Learned estimates of DFT results for known or invented materials (not first-principles results)

Task: estimate the ML-r2SCAN with HSE06's shift result for amorphous Ni73K27 oxide (remark: a learned potential made the glass; this method failed a lab check).
Answer: estimated Eg (Tauc) 3.46 eV

Q: What does ML-r2SCAN with HSE06's shift give for a-Zr0.54Si0.46O0.44N1.04 (remark: a learned potential made the glass; this method failed a lab check)?
A: The estimated Eg (Tauc) is 3.24 eV.

Q: What does ML-r2SCAN with HSE06's shift give for amorphous Al42W30Zn15Ga13 oxide (remark: a learned potential made the glass; this method failed a lab check)?
A: The estimated Eg (Tauc) is 4.34 eV.

Task: estimate the ML-r2SCAN with HSE06's shift result for amorphous W61Zr23B16 oxide (remark: a learned potential made the glass; this method failed a lab check).
Answer: estimated Eg (Tauc) 4.20 eV